<!-- S3.9Si0.1 ML-estimated elastic constant C11: 15.2 gigapascals -->
<!-- intermetallic Hf0.18Zr0.82 ML-estimated elastic constant C11: 144 gigapascals -->